Surrogate-model predictions

We ran surrogate HSE06 on substitutional Sr on the Ga site in the first coordination shell of one O atom in place of a host P atom in zinc-blende GaP (remark: shallow levels aren't counted) and found that its E(-1/-2) − E_VBM is 1.88 eV. When interstitial Fe paired with La on the Zn sublattice at nearest-neighbour distance in zinc-blende ZnSe is calculated with ML-estimated HSE06, the binding energy for E_F pinned at the valence band's top is -0.6 eV. We ran surrogate HSE06 on a single In atom replacing Si adjacent to P occupying one Si site in 4H-SiC (remark: shallow levels aren't counted) and found that its thermodynamic +1/0 level above the valence band is 0 eV. When Y migration by the vacancy mechanism in ZnO (P63mc) (wurtzite, on Zn's site, paired with a vacancy of Zn, charge -1) is calculated with ML-r2SCAN, the long-range migration barrier is 1.28 eV. We ran ML-predicted HSE06 on I on the O sublattice adjacent to the Hf-on-Si substitution in quartz (SiO2) (P3221) (remark: shallow levels aren't counted) and found that its -1/-2 level relative to the VBM is 7.62 eV. We ran ML-predicted HSE06 on a Te_O substitution next to an extra, interstitial iron atom in θ-Al2O3 and found that its binding energy (positive if they attract) (Te_O(+2) + Fe_i(+3) → Te_O–Fe_i(+5)) is -1.55 eV. When N on the O site paired with a O vacancy, q = +1 in HfO2 (monoclinic) is calculated with ML-predicted r2SCAN, the migration barrier is 2.31 eV. When S on O's site next to S on O's site in rhombohedral LaAlO3 is calculated with estimated HSE06 (remark: shallow levels aren't counted), the +6/+4 charge-state transition energy above the VBM is 0.8 eV.